Machine-learning estimates for materials that may not exist (not calculations):

Compound & Symmetry & System & Method & Result \\
\hline
BiInS3 & Pnma & - & ML-r2SCAN shifted to the HSE06 gap & direct optical absorption onset E$_{onset}$ at 1 μm⁻¹ 2.49 eV \\
Ag1 F6 Sc1 Zn1 & #163 & T = 300 K & ML-r²SCAN & C$_{V}$ 2.50 MJ/(m³ K) \\
Pd6 S2 Te1 Zn3 & #123 & - & ML-r²SCAN & v$_{m}$ 1.98 km/s \\
Al2 In3 Ir4 Ti3 & #123 & - & ML-r²SCAN & interband ε$_{2}$ at 1.25 eV 26.8 \\